This document contains no calculations or measurements, only machine-learned estimates of what each named method would give. Some random noise has been added.

Based on surrogate r2SCAN+rVV10, the relaxed work of separation for a film of RuAl(110) on ReB₂(112̄0) with a sheet density of 1.2e15 O atoms per cm² at the interface (remark: this method has passed no lab check, and failed one on pairs that react) is estimated at about 2.0 J m⁻².
For the association energy for neutral defects (positive means attraction) for the $\mathrm{Cu_{Si}}$-$\mathrm{H_{Ge}}$ complex in zinc-blende Si$_{0.5}$Ge$_{0.5}$ (alloy in an ordered configuration), the surrogate HSE06 hybrid DFT value is 1.29 eV.
Surrogate HSE06 hybrid DFT predicts the interstitial trapping energy for one Ti atom in an interstitial position trapped by the Ga3V complex in germanium (remark: all defects neutral) to be 2.25 eV.
If surrogate HSE06 hybrid DFT is used for a substitutional Br impurity at the Si site paired with a substitutional Au impurity at the Si site in zinc blende Si₀.₅Ge₀.₅ (F4̄3m, long-range-ordered alloy), the resulting binding energy E_b for neutral pair from neutral constituents (> 0 is attractive) is about 1.8 eV.
Result for one B atom in an interstitial position at the Ge(100) face beneath a layer of a-TiZrO₄ (remark: an idealized interface; a learned potential made the glass), surrogate r2SCAN meta-GGA level, segregation energy per dopant atom: -2.9 eV.
Based on surrogate HSE06 hybrid DFT, the binding energy (positive if they attract) (between neutral defects) for a Sr_{Y}-N_{i} pair in cubic yttrium sesquioxide is estimated at about 0.88 eV.
The segregation energy (best interface site versus semiconductor bulk, negative values favour pile-up) obtained with surrogate r2SCAN meta-GGA for As occupying one Si site at the interface of Lu₅Si₃ on Si(100) (remark: an idealized interface) is -1.2 eV.
The surrogate HSE06 hybrid DFT functional places the E_bind (energy cost of separating the pair) for neutral pair from neutral constituents for a C–C defect pair (Cᵢ–C_Ce) in ceria (CeO₂) (Fm-3m, No. 225) at 6.10 eV.
For the interface segregation energy (lowest-energy interface site minus semiconductor bulk site) of N substituting for Si placed at the TaNi₂Ga-on-Si(110) interface (remark: an idealized interface), surrogate r2SCAN meta-GGA yields -2.6 eV.
The surrogate r2SCAN meta-GGA energy of segregation (dopant at the optimal interface site minus dopant in the semiconductor) for an interstitial Na atom at the boundary between Si(111) and a film of VIr₃ (relaxed from COD 1538096) (remark: an idealized interface) is -2.2 eV.
Next is the Cu(111)/TaSi₂(0001) interface with a sheet density of 3.8e14 C atoms per cm² (remark: this method has passed no lab check, and failed one on pairs that react), where surrogate r2SCAN+rVV10 puts the work of separation at about 3.15 J m⁻².
Within surrogate r2SCAN+rVV10, the work of adhesion (energy per area to part the interface into relaxed surfaces, leaving the impurity where the energy is lower) for an overlayer of Cu(111) on B₂O₃(011̄1) with 11.5 atoms of S per square nanometre at the buried interface (remark: this method failed a lab check: a work of adhesion's change between two substrates) comes to about 0.41 J m⁻².
